Surrogate-model predictions for possibly hypothetical materials (not first-principles results)

* Sr2MgGe2O7 melilite, substitutional N impurity at the O site: ML-r2SCAN with HSE06 band edges (remark: further charges may be stable) charge-state transition level (0/−) referenced to the VBM 2.4 eV
* monoclinic BaC2 (C2/c, #15): ML-DFT-r2SCAN static dielectric constant ε_0 9
* orthorhombic Ni5IrO8 (Immm, #71): ML-r2SCAN+U shear modulus μ 68 GPa
* Mn4Sr3 (Pnnm): ML-DFT-HSE06 estimated electronic band gap 0.0 eV
* monoclinic Li3AtBr2 (Cc, #9): ML-r2SCAN+rVV10 effective mass of a hole (m*_h) 2.1 m_0
* trigonal Sn3Te5 (P-3m1, #164), (0001) surface: ML-DFT-r2SCAN E_surf 0.1 J/m2
* monoclinic BiSb3O9 (P21/m, #11), substitutional Mg impurity at the Bi site: ML-r2SCAN with HSE06 band edges (remark: further charges may be stable) charge-state transition level (0/−) referenced to the VBM 0.9 eV
* MgCd4Te5 (R3m), (0001) surface, from the bulk band edges: ML-r2SCAN+rVV10 ionization potential (IP) 5.5 eV
* tetragonal La4ZrPd5 (P4/mmm, #123): ML-DFT-r2SCAN compression modulus 83 GPa
* LaAlO3(10-14) [R-3c] covered by ZrO2(001) [P42/nmc]: ML-r2SCAN+rVV10 (remark: this method failed a lab check) ideal work of separation (W_sep) 2.3 J/m2
* Sc5Hg2C3 (R-3m), (11-23) surface: ML-DFT-PBEsol E_surf 1.4 J/m2
* monoclinic Nb3Cr2S3I5Cl4 (Cm, #8): ML-r2SCAN+rVV10 m_e* 4 m_0
* tetragonal BaPdAuSn2 (P4/nmm, #129), (110) surface: ML-DFT-r2SCAN E_surf 0.8 J/m2
* triclinic Sn5O2(TaO4)2 (P-1, #2): ML-DFT-r2SCAN shear modulus μ 24 GPa
* Cu0.61S0.27Si0.12 glass: an ML model of a learned potential density 3.9 g cm⁻³
* monoclinic ScTi4N6 (C2/m, #12): ML-DFT-r2SCAN shear modulus μ 169 GPa
* Nb3In2Ni3BiO15 (R-3c): ML-r2SCAN+U effective mass of a hole (m*_h) 4 m_0
* ThRh3(111) [Pm-3m] covered by La2O3(0001) [P-3m1]: ML-r2SCAN+rVV10 (remark: this method failed a lab check) ideal work of separation (W_sep) 1.9 J/m2
* La6TaO12 (R-3): ML-DFT-r2SCAN average linear thermal expansivity at T = 300 K 10 ppm/K
* amorphous Sn35Si28In23W14 oxide: ML-r2SCAN with HSE06's shift (remark: a learned potential made the glass; this method failed a lab check) estimated band gap energy by the Tauc method 3.7 eV
* GaN covered by amorphous Zr0.9In0.1O1.95: ML-r2SCAN with hybrid band edges (remark: a learned potential made the glass; this method failed a lab check) CBO (insulator relative to the semiconductor) 1.0 eV
* trigonal ScZr3N4 (P-3m1, #164): ML-DFT-r2SCAN ΔH_f -2.0 eV/atom
* cubic RhZn7 (Fm-3m, #225): ML-DFT-r2SCAN plasma frequency 6.6 eV
* Zr6GaC4 (Cmcm): ML-DFT-r2SCAN compression modulus 177 GPa
* β-AlGaO3/β-Al0.5In0.25Ga1.25O3 heterojunction, (010) orientation, at the in-plane lattice constant of β-Al1.25In0.25Ga0.5O3: an ML model of a dielectric-dependent hybrid+SOC (remark: this method failed a lab check) CBO (second layer relative to the first layer) -0.9 eV
* SnSe2 monolayer/NiSi2(110) interface: ML-r2SCAN+rVV10 with HSE06 band edges (remark: this method failed a lab check) Schottky barrier to the conduction band 0.1 eV
* tetragonal V7GeFe16Ga4Al4 (I4/mmm, #139): ML-DFT-r2SCAN estimated electronic band gap 0.0 eV
* S0.71Ge0.14Si0.08Ga0.07 glass: an ML model of a learned potential density 2.2 g cm⁻³
* crystalline NbAlC2/amorphous SiO2 stack: ML-DFT-r2SCAN (remark: a learned potential made the glass; this method failed a lab check) EWF 3.8 eV
* tetragonal VO(AsO4) (P4/n, #85): ML-DFT-r2SCAN shear modulus μ 41 GPa
* TiS3 monolayer/VN(100) interface: ML-r2SCAN+rVV10 W_ad (unrelaxed) 0.8 J/m2
* monoclinic ZrWO4 (P21/c, #14), (001) surface: ML-DFT-r2SCAN E_vac − E_F 4.0 eV